As discussed, the ML-estimated Debye temperature of TbCu3Si is 397 K.
The room-temperature ML-estimated Debye characteristic temperature of Gd12Si2Cd3Pd13 is 212 K.
For comparison, Nb2Si has an ML-estimated Debye characteristic temperature of 390 K.
Re: ML-estimated Debye temperature of ScAlCo<sub>2</sub>
It's 574 K.